Machine-learning estimates, not calculations

I-42d AgGaS2(101) on Fm-3m PbS(100) / estimated r²SCAN+rVV10 / ideal work of separation (W_sep): 0.47 J/m^2
hexagonal AuSn(0001) on an orthorhombic platinum monogermanide (001) substrate / estimated r²SCAN+rVV10 / ideal work of separation (W_sep): 1.81 J/m^2